# Learned estimates of DFT results

ML-r2SCAN with spin–orbit coupling run on Ca₂BiInSe₅ (Cmc2₁) finished: r2SCAN gap with the coupling = 1.3 eV
ML-r²SCAN run on B₂Si₃O₉ (P6₃/m), at a temperature of 300 K finished: median free path (heat carriers) = 44 nm
ML-r2SCAN+rVV10 run on Y₄AuPTe₂ (P2/m) finished: bulk over shear modulus = 2.0
ML-r2SCAN+rVV10 and r2SCAN run on NaSrCl3 (Pm-3m) finished: total infrared intensity = 726 km/mol
ML-r2SCAN+rVV10 and r2SCAN run on Ba₅In₄Te₄Se₇ (Imm2) finished: electron polaron mass = 0.30 m_e
ML-r²SCAN run on La₆Hf₆Al₆Zn₅Ni₄Pd₉ (P3m1) finished: least unscreened plasma energy over polarisations = 1.2 eV
ML-r²SCAN run on Be₂In₄Si₃GeO₁₆ (P3m1) finished: hydrostatic bulk modulus = 169 GPa
ML-HSE run on Mn3AsPo4Br (P63mc) finished: electronic polarisability = 49 Å³ per formula unit
ML-r2SCAN+rVV10 run on SiSn3Pb9Br26 (Ama2) finished: distance to the next valence band = 0.01 eV
ML-r²SCAN run on Sc₆TiS₈ (Fm3̄m) finished: hydrostatic bulk modulus = 92 GPa
ML-r²SCAN run on Ba₄NaIn₂AgO₈ (P1̄), at a temperature of 300 K finished: median lifetime (heat carriers) = 8 ps
ML-r2SCAN+rVV10 run on K₉Rb₆Bi₅O₅ (P2₁/m) finished: magnetic moment = 0.00 μB per atom